# Properties predicted by machine learning for known or invented materials (not calculations)

According to ML-r2SCAN+U, NaNiIO6 in P312, trigonal has an E_f of -0.87 eV per atom.